All results below come from a machine-learned surrogate that estimates what the named method would give; none is a calculation or measurement. Some random noise has been added.

As for the Mo_i defect where Eu meets Si(100) (remark: an idealized interface), the segregation energy (best interface site versus semiconductor bulk, negative values favour pile-up) with ML-estimated r²SCAN comes out at -5.38 eV.
For one selenium atom in place of a host Ge atom in the interfacial region of Pd/Ge(100) (remark: an idealized interface), we find the ML-estimated r²SCAN dopant segregation energy (positive if the dopant prefers the semiconductor interior to every interface site) to be about -2.28 eV.
The table lists the ML-estimated r²SCAN minimum segregation energy (interface minus semiconductor interior, at the most favourable site) for a substitutional tin atom where Na (bcc) meets SiGe(100) (remark: an idealized interface) as -0.42 eV.
We consider substitutional antimony at the SiGe(100) face beneath a layer of a-Y2O3 (remark: an idealized interface; a learned potential made the glass), for which the ML-estimated r²SCAN segregation energy per atom (most stable interface position minus a position inside the semiconductor) is -0.6 eV.
In the case of an interface between Tm (hcp) and SiGe(100) containing phosphorus substituting for Si (remark: an idealized interface), the segregation energy per dopant atom from ML-estimated r²SCAN is -1.8 eV.
For lithium at an interstitial site where Ir meets Si(100) (remark: an idealized interface), the segregation energy per dopant atom expected from ML-estimated r²SCAN is -1.18 eV.
For sulfur substituting for Si where La5Si3 (relaxed from COD 1531377) meets Si(100) (remark: an idealized interface), the interfacial dopant segregation energy expected from ML-estimated r²SCAN is -4.4 eV.
Note on a substitutional zinc atom at the interface of NiGa (CsCl type) on Ge(100) (remark: an idealized interface): best-site segregation energy with ML-estimated r²SCAN is about -0.8 eV.
In this work, the segregation energy (final minus initial energy as the dopant leaves the semiconductor interior for the best interface site) for the titanium interstitial at the a-Hf0.7Al0.3O1.59N0.18/SiGe(100) interface (remark: an idealized interface; a learned potential made the glass) at the ML-estimated r²SCAN level is about -1.0 eV.
Question: For phosphorus substituting for Si at the interface that Si(100) forms with Zn (remark: an idealized interface), what is the best-site segregation energy in ML-estimated r²SCAN? Answer: about -0.65 eV.
The ML-estimated r²SCAN data give the segregation energy per dopant atom for an interface between Cr and Si(100) containing cobalt at an interstitial site (remark: an idealized interface) as about -2.1 eV.
What does ML-estimated r²SCAN give for the solute segregation energy (energy with the dopant at its preferred interface site less that with it in the semiconductor) of an interstitial tantalum atom placed at the Pd-on-SiGe(110) interface (remark: an idealized interface)? about -3.7 eV.
We consider an extra manganese atom between lattice sites at the interface of Si(100) with an overlayer of TiB (remark: an idealized interface), for which the ML-estimated r²SCAN dopant segregation energy is -2.7 eV.
